Compound	Space group	System	Functional	Remark	Result
hexagonal Ru (0001) contact to hexagonal SrAgP (10$\bar{1}$0), lattice match 2	-	-	ML-r2SCAN+rVV10 with HSE06 band edges	this method failed a lab check	electron barrier 1.00 eV
Fe$_{3}$MnSe$_{4}$	P$\bar{4}$3m, #215	-	ML-r2SCAN+U and PBEsol+U	-	electronic permittivity 8.7
aluminum antimonide	P6$_{3}$mc, #186	O$_\text{Sb}$ center, defect formation energy minimized over growth conditions	ML-r2SCAN with HSE06 band edges	further charges may be stable	formation energy with Fermi level in mid gap 3.29 eV
a-Te-S-Si-Ga-Ge (30 at.% S, 18 at.% Si, 13 at.% Ga and 5 at.% Ge, balance Te)	-	-	ML-r2SCAN+D3	a learned potential made the glass	formation energy -0.33 eV/atom
(0 1 1)-oriented cesium sulfide surface	Pnma, #62	-	ML-r2SCAN+rVV10	-	ionization energy 2.49 eV
Pt5Au3	C2/m	(20-1) surface	ML-r2SCAN meta-GGA	-	work function 5.54 eV
(1 1 0)-oriented NpAlS$_{4}$ surface	Cmc2$_{1}$, #36	-	ML-r2SCAN+D4	-	surface energy 0.32 J/m²
Be4B on diamond(001)	-	-	ML-r2SCAN with HSE06 band edges	this method failed a lab check	electron barrier 4.51 eV
YMgCo2Ni2	Imm2	-	ML-r2SCAN+rVV10	-	shear modulus 55 GPa
cubic LaMg (110) contact to B3 AlSb (100)	-	-	ML-r2SCAN+rVV10 with HSE06 band edges	this method failed a lab check	electron barrier 0.80 eV
interface of In$_{0.5625}$Al$_{0.4375}$As$_{0.875}$Sb$_{0.125}$ with In$_{0.8125}$Al$_{0.0625}$Ga$_{0.125}$As, (001) orientation, at the in-plane lattice constant of InAs	-	-	ML-HSE06 + SOC	this method failed a lab check	hole barrier from the first layer into the second -0.01 eV
TiSnO3	R-3	interstitial Sc	an ML model of the study of a defect (r2SCAN+rVV10, against HSE06's band edges)	further charges may be stable	defect's formation energy in mid-gap, under the growth that favours it 2.31 eV
Zr6Sc5Ir9	P63/mmc	-	ML-r2SCAN+rVV10	-	estimated band gap 0.00 eV
(3 1 $\bar{2}$)-oriented Ca$_{8}$Ta$_{3}$In$_{4}$SbO$_{24}$ surface	Cc, #9	from the bulk band edges	ML-r2SCAN meta-GGA	-	ionization energy 6.69 eV
NaAlGeO$_{4}$	P4$_{2}$/mnm, #136	Mg$_\text{Na}$ center	ML-r2SCAN with HSE06 band edges	further charges may be stable	transition level above valence band (+1/0) 4.88 eV
bcc Cr (110) contact to B3 AlSb (100)	-	-	ML-r2SCAN+rVV10 with HSE06 band edges	this method failed a lab check	electron barrier 1.14 eV
SrThGe$_{12}$P$_{12}$Ru$_{8}$	Cmcm, #63	-	ML-r2SCAN meta-GGA	-	bulk modulus 150 GPa
BL Ca$_{3}$Cu$_{2}$O$_{4}$Br$_{2}$	-	-	ML-r2SCAN+rVV10	this method failed a lab check	work of separation 0.301 J/m²
Fm-3m Co2FeGa(111) on R-3 Te4O9(0001)	-	-	ML-r2SCAN+rVV10 with HSE06 band edges	this method failed a lab check	electron barrier 0.79 eV
NdK$_3$F$_6$	P2$_1$/c, No. 14	-	ML-r2SCAN meta-GGA	4f levels left out	estimated band gap 7.39 eV
Ba2AgGa4Sn3	P-4m2	-	ML-r2SCAN meta-GGA	-	formation energy -0.41 eV per atom
amorphous Si69Mg20Al11 oxide	-	-	ML-r2SCAN with HSE06's shift	a learned potential made the glass; this method failed a lab check	estimated Tauc gap 6.49 eV
P63/mmc Co(0001) on I-42d ZnSnP2(110)	-	-	ML-r2SCAN+rVV10 with HSE06 band edges	this method failed a lab check	electron barrier 0.70 eV
Co2SbSe	P-6m2	-	ML-r2SCAN+rVV10	-	estimated band gap 0.00 eV